All results below come from a machine-learned surrogate that estimates what the named method would give; none is a calculation or measurement. Some random noise has been added.

The entry for an overlayer of W (110) on S-terminated 211 MAX-type Ti2SC (0001) with 9.0 atoms of sulfur per square nanometre at the buried interface (remark: not checked against measurements) records the estimated r2SCAN impurity-modified work of separation as 0.2 J/m².
If estimated r2SCAN is used for an overlayer of Pb (001) on C40-type TaSi2 (11-21) with 2.6 atoms/nm² of boron at the buried interface (remark: not checked against measurements), the resulting impurity-modified work of separation is 1.26 J/m².
The entry for an interstitial zinc atom at the buried interface of Mo3Ga (relaxed from COD 4003990)-covered Si (110) (remark: an idealized interface) records the estimated r2SCAN segregation energy (negative when the best interface site is more stable than a site inside the semiconductor) as -1.4 eV.
Property: work of separation after relaxation; system: the Nb (110)/Ti-terminated Mn5Si3-type Ti5Si3 (0001) interface with hydrogen at an areal density of 5.6 nm^-2 (remark: this method has passed no lab check, and failed one on pairs that react); estimated r²SCAN+rVV10 value: 3.25 J/m².
The binding energy (positive if they attract) (between neutral defects) for Mo at the Al position complexed with the Cl interstitial in theta-alumina, according to estimated HSE06, is 2.6 eV.
In the estimated r2SCAN description of an interface between amorphous In0.8Nb0.2O1.7 and Si (001) containing an extra scandium atom between lattice sites (remark: an idealized interface; a learned potential made the glass), the segregation energy (best interface site versus semiconductor bulk, negative values favour pile-up) is -4.26 eV.
The entry for a dopant-vacancy complex of composition S3V in Ge (germanium) after capturing one aluminum atom in an interstitial position (remark: all defects neutral) records the estimated HSE06 incremental interstitial binding energy as about 3.23 eV.
Estimated HSE06 | a defect pair of a Bi-for-Te substitution and an interstitial Al atom (Bi_Te–Alᵢ) in zinc-blende cadmium(II) telluride (F-43m) | binding energy of the complex (neutral defects, energy released on pairing) | 1.9 eV
The table lists the estimated r2SCAN interfacial dopant segregation energy for the In_Si substitutional defect at the SiGe (110) face beneath a layer of Cr (remark: an idealized interface) as -0.9 eV.
Modelling a cluster of four Te substituted next to a vacancy in diamond cubic Si (Fd-3m) with the C_i defect attached with estimated HSE06, one finds that the trap binding energy (last interstitial only, all species neutral, positive if trapped) is about 1.2 eV.
Question: For the Be_Si substitutional defect at the boundary between Si (111) and a film of CaGe2 (CaSi2 type) (remark: an idealized interface), what is the energy of segregation (dopant at the optimal interface site minus dopant in the semiconductor) in estimated r2SCAN? Answer: -0.6 eV.
With estimated r2SCAN, the interfacial work of separation (both surfaces relaxed, impurity retained by the one that binds it more strongly) for the Ir (111)/B-terminated aluminium diboride-type VB2 (0001) interface with 5.6e14 atoms/cm² of chlorine (remark: not checked against measurements) is 0.0 J/m².
The predicted relaxed separation work (lower of the values for leaving the impurity on the film or on the substrate) for Cr (110) bonded to B-type pentoxide-type Ta2O5 (111) with oxygen at a coverage of 0.56 ML in between (remark: not checked against measurements), using estimated r2SCAN, is 0.6 J/m².
